Ni5Ga3 contact on CdS(0001) / ML-r2SCAN / interface energy E_int 0.88 J m⁻²
ScRu contact on Ga2AsSb(110) / ML-r2SCAN / interface energy E_int -0.49 J m⁻²
NbPt2 contact on BAs(110) / ML-r2SCAN / interface energy E_int 1.51 J m⁻²
Y2C on CdS(10-10) / ML-r2SCAN / interface energy E_int -3.02 J m⁻²